Predictions of a model fitted to DFT for materials that may not exist:

Calculations on the dilute limit of Al doping in Sn [I4<sub>1</sub>/amd, no. 141] with ML-DFT-r2SCAN yield an impurity solution energy relative to its pure element of 0.38 eV.
Calculations on Pt/Ti site exchange in Pt<sub>3</sub>TiO<sub>8</sub> [I-42m, no. 121] (charge: 0) with ML-DFT-r2SCAN yield an E<sub>f</sub> (close antisite pair) of 0.15 eV.
With ML-DFT-HSE06, we obtain for C incorporated on the N sublattice (C<sub>N</sub>) in BaSiN<sub>2</sub> [Cmce, no. 64] (remark: further charges may be stable) a (0/−) acceptor level above the valence band of 1.42 eV.
With ML-DFT-r2SCAN, we obtain for Na<sub>2</sub>Y<sub>2</sub>O(BO<sub>3</sub>)<sub>2</sub> [C2, no. 5] a shear modulus of 45.4 GPa.
With ML-DFT-r2SCAN, we obtain for Te<sub>2</sub>Si<sub>3</sub>O<sub>12</sub> [C222, no. 21] an enthalpy of formation of -1.98 eV per atom.
With ML-DFT-r2SCAN, we obtain for Zr/Co site exchange in Zr<sub>2</sub>Cr<sub>2</sub>GaCo<sub>3</sub>Ru<sub>2</sub> [P4/mmm, no. 123] (charge: 0) an E<sub>f</sub> (close antisite pair) of 1.21 eV.
With ML-r2SCAN+rVV10 with HSE06 band edges, we obtain for the RuAl(110)/B-type pentoxide-structured Nb<sub>2</sub>O<sub>5</sub>(100) interface a φ<sub>Bn</sub> of 0.56 eV.
Calculations on the interface between ScSe and H-terminated diamond(001) with ML-r2SCAN with HSE06 band edges (remark: this method failed a lab check) yield a φ<sub>Bn</sub> of 4.82 eV.
Calculations on In2GaSb3 [I-4m2] with ML-r2SCAN+rVV10 yield a predicted energy band gap of 0.05 eV.
Calculations on amorphous Ta50Te37Y13 oxide with ML-DFT-r2SCAN (remark: a learned potential made the glass) yield a predicted bandgap with tail states of 3.09 eV.
With ML-r2SCAN+rVV10, we obtain for Rb<sub>2</sub>KCd<sub>2</sub>Cl<sub>7</sub> [I4/mmm, no. 139] an effective mass of holes of 1.92 m₀.
Calculations on Mn2TeS6 [C2/m] with ML-DFT-r2SCAN yield a predicted energy band gap of 0.05 eV.
Calculations on amorphous 88.3SiO<sub>2</sub>-11.7La<sub>2</sub>O<sub>3</sub> (mol%) with ML-r2SCAN+rVV10 (remark: a learned potential made the glass) yield a formation energy per atom of -3.15 eV per atom.
Calculations on crystalline AgNi on top of a-Al<sub>2</sub>O<sub>3</sub>, interfacial oxygen 7 nm⁻² with ML-DFT-r2SCAN (remark: a learned potential made the glass) yield a work of adhesion W<sub>ad</sub> for rigid separation of 2.11 J/m².
With ML-HSE06 + SOC, we obtain for the In<sub>x</sub>Al<sub>1−x</sub>P (x = 0.625)–Si<sub>1−x</sub>Ge<sub>x</sub> (x = 0.6875) heterointerface grown on Si<sub>0.5</sub>Ge<sub>0.5</sub>(110) (remark: this method failed a lab check) a valence band offset of In<sub>0.625</sub>Al<sub>0.375</sub>P with respect to Si<sub>0.3125</sub>Ge<sub>0.6875</sub> of -0.81 eV.
With ML-r2SCAN+rVV10, we obtain for amorphous 25.8La<sub>2</sub>O<sub>3</sub>-47.8SiO<sub>2</sub>-26.4ZrO<sub>2</sub> (mol%) (remark: a learned potential made the glass) a density of 4.85 g/cm³.
With ML-r2SCAN+rVV10, we obtain for As/Se site exchange in Mg<sub>2</sub>As<sub>2</sub>Se<sub>6</sub> [R-3, no. 148] (charge: 0) an E<sub>f</sub> (close antisite pair) of 2.62 eV.
With ML-r2SCAN with HSE06's shift, we obtain for a-Hf<sub>0.42</sub>La<sub>0.36</sub>Si<sub>0.22</sub>O<sub>1.108</sub>N<sub>0.475</sub> (remark: a learned potential made the glass; this method failed a lab check) a predicted E<sub>g</sub> (Tauc) of 3.87 eV.
Calculations on Mg2HgS3 [Cc] with ML-r2SCAN+rVV10 yield an enthalpy of formation of -1.15 eV per atom.
Calculations on the β-Ga<sub>2</sub>O<sub>3</sub>–β-Al<sub>x</sub>In<sub>1−x</sub>GaO<sub>3</sub> (x = 0.5) heterointerface grown on β-Ga<sub>2</sub>O<sub>3</sub>(−201) with an ML model of a dielectric-dependent hybrid + SOC (remark: this method failed a lab check) yield a conduction band offset of β-Al<sub>0.5</sub>In<sub>0.5</sub>GaO<sub>3</sub> with respect to β-Ga<sub>2</sub>O<sub>3</sub> of 0.11 eV.
With ML-r2SCAN+rVV10, we obtain for Mg<sub>4</sub>ZnHg<sub>7</sub>Te<sub>8</sub>S<sub>4</sub> [R3m, no. 160] a shear modulus of 14.5 GPa.
With ML-r2SCAN+rVV10, we obtain for a-Si<sub>23</sub>As<sub>17</sub>S<sub>60</sub> (remark: a learned potential made the glass) an E of 12.7 GPa.
Calculations on the BaZr<sub>x</sub>Ti<sub>1−x</sub>O<sub>3</sub> (x = 0.25)–K<sub>x</sub>Na<sub>1−x</sub>NbO<sub>3</sub> (x = 0.5) heterointerface grown on BaSn<sub>0.5</sub>Ge<sub>0.5</sub>O<sub>3</sub>(001) with an ML model of a dielectric-dependent hybrid + SOC (remark: this method failed a lab check) yield a valence band offset of BaZr<sub>0.25</sub>Ti<sub>0.75</sub>O<sub>3</sub> with respect to K<sub>0.5</sub>Na<sub>0.5</sub>NbO<sub>3</sub> of -0.13 eV.
With ML-HSE06 + SOC, we obtain for the GaAs<sub>1−x</sub>Sb<sub>x</sub> (x = 0.625)–InP heterointerface grown on In<sub>0.05</sub>Ga<sub>0.95</sub>As(001) (remark: this method failed a lab check) a valence band offset of GaAs<sub>0.375</sub>Sb<sub>0.625</sub> with respect to InP of 1.06 eV.
Calculations on a graphite contact to ML SnO with ML-r2SCAN+rVV10 with HSE06 band edges (remark: this method failed a lab check) yield a φ<sub>Bn</sub> of 2.38 eV.
With ML-r2SCAN+rVV10 with HSE06 band edges, we obtain for Ag vacancy in Ag2GaScSe4 [I-4] (in the growth that favours it most) (remark: further charges may be stable) a formation energy with the Fermi level at midgap of 0.05 eV.
With ML-r2SCAN+U, we obtain for Ca<sub>2</sub>Cr<sub>2</sub>FeW<sub>2</sub>F<sub>20</sub> [P3m1, no. 156] a shear modulus of 18.0 GPa.
With ML-DFT-r2SCAN, we obtain for BiNb on top of a-HfO<sub>2</sub> (remark: a learned potential made the glass) a work of adhesion W<sub>ad</sub> for rigid separation of 0.23 J/m².
With ML-DD-RSH-CAM, we obtain for Pt on the Zn site (Pt<sub>Zn</sub>) in Nd<sub>2</sub>ZnPtO<sub>6</sub> [P2<sub>1</sub>/c, no. 14] (remark: further charges may be stable; 4f levels left out) a (0/−) acceptor level above the valence band of 3.75 eV.
Calculations on MgHgGe2P4 [I-4] with ML-HSEsol yield a predicted energy band gap of 1.81 eV.
With ML-r2SCAN+rVV10 with HSE06 band edges, we obtain for TiN(001) on LiGaO2(010) (β-NaFeO2 structure) a φ<sub>Bn</sub> of 0.76 eV.
With ML-r2SCAN+rVV10, we obtain for Cs2Te2 [Immm] an enthalpy of formation of -1.02 eV per atom.